Estimates, from a fitted model

Columns: ML-estimated room-temperature thermal conductivity [W/(m K)]; ML-estimated enthalpy of formation ΔH_f [eV/atom]; ML-estimated temperature of fusion [K]; ML-estimated average volume per atom [Å³]; ML-estimated highest phonon frequency ω_max [cm^-1]
Mg2BaAs2 | 4.95 -1.09 1800 26.9 270
Pd<sub>0.8</sub>Zn<sub>0.2</sub>Se | 1.85 -0.43 1200 19.55 250
AgCoS2 | 3.50 -0.39 1300 17.19 400
Li<sub>9</sub>N<sub>0.5</sub>S<sub>3.5</sub> | 3.23 -1.28 1300 13.90 530
ZnSnP<sub>0.64</sub>As<sub>1.36</sub> | 2.88 -0.27 1100 24.2 330
K<sub>4</sub>CoBi<sub>2</sub> | 0.76 -0.35 810 39.3 250
Al2PtFe | 27.7 -0.69 1700 13.18 360
BaH4SO6 | 1.08 -1.75 710 11.44 2900
InCuP<sub>2</sub> | 18.9 -0.21 1000 19.24 330
Fe<sub>23</sub>C<sub>6</sub> | 13.2 0.05 1400 10.10 660
Rb<sub>3</sub>Bi<sub>7</sub>Te<sub>6</sub>S<sub>6</sub> | 0.58 -0.51 900 32.7 240
NdBi6CO12 | 0.80 -1.64 1300 15.29 1000
Cs0.55Ag0.4Sb0.05Te1.95Pb | 0.350 -0.50 890 36.0 160
Ca3H2Cl8 | 1.46 -2.15 630 23.9 1100
GeSb<sub>2</sub>Nd<sub>2</sub>Se<sub>4</sub>O<sub>4</sub> | 1.07 -1.80 1300 21.0 620
CuCr<sub>1.3</sub>Sn<sub>0.7</sub>S<sub>4</sub> | 1.35 -0.71 1300 18.28 380
Ge<sub>4</sub>In<sub>5</sub>KTe<sub>12</sub> | 0.56 -0.34 810 32.6 220
Ni<sub>0.285</sub>Fe<sub>0.665</sub>O | 7.2 -1.47 1800 9.88 450
AgIF<sub>6</sub> | 0.457 -1.38 410 16.01 590
InTe<sub>3</sub>Ga | 0.93 -0.48 960 33.1 230
RbTlIBr | 0.380 -1.28 720 39.8 110
Er<sub>5</sub>(PdP)<sub>2</sub> | 3.80 -1.18 1700 21.6 290
Ho<sub>2</sub>Co<sub>12</sub>B<sub>7</sub> | 11.7 -0.40 1800 10.24 640
Ba<sub>0.88</sub>La<sub>0.12</sub>B<sub>6</sub> | 19.6 -0.47 2700 11.09 1100